Estimated by a model fitted to DFT

ML-estimated HSE06 gives B on Ga's site next to W on Ga's site in zinc-blende GaAs (space group F-43m) a binding energy when E_F lies at the conduction band's bottom of 0.02 eV. surrogate HSE06 gives O substituting for C paired with interstitial Cl in 3C-SiC an energy released by the reaction O_C(+2) + Cl_i(-1) → O_C–Cl_i(+1) of 2.89 eV. surrogate HSE06 gives interstitial Fe next to interstitial H in diamond (C) an equilibrium binding energy at the conduction band's bottom of 1.06 eV. surrogate HSE06 gives a vanadium interstitial defect next to a boron atom occupying a zirconium lattice site in monoclinic ZrO<sub>2</sub> a binding energy E<sub>b</sub> (positive means attraction) for neutral pair from neutral constituents of 4.76 eV.